Estimates for ideal, clean interfaces

ML-predicted r2SCAN+rVV10 predicts that an orthorhombic LaGaO$_3$(100)/tetragonal Ga$_2$AsP(100) [zincblende (110)] junction has a work of separation of 1.5 J m-2.
ML-predicted r2SCAN+rVV10 predicts that Pt(111)/B-terminated aluminium diboride-structured ScB$_2$(11−21) (remark: this method has passed no lab check, and failed one on pairs that react) has a work of separation of 5 J m-2.
ML-predicted r2SCAN+rVV10 gives a trigonal GaAsO$_4$(01-12)/cubic HoN(100) junction a work of separation of 1.4 J m-2.
ML-predicted r2SCAN+rVV10 predicts that a cubic NiSi$_2$(110)/orthorhombic CuTe(001) junction has a work of separation of 0.5 J m-2.